Estimated by a model fitted to DFT

cubic actinium dihydride (110) covered by cubic iron rhodium (100) by estimated r2SCAN+rVV10 -> work of separation 1.86 J/m2
Pm-3m LaMg(110) on I4/mmm Gd2BiO2(101) by estimated r2SCAN+rVV10 -> work of separation 1.83 J/m2